ML estimates for known or invented materials (not simulated directly):

MgCu₃Mn₄O₁₂ (space group Im3̄), (310) surface plane, from the bulk band edges | ML-HSE06 | CBM depth below vacuum 5.1 eV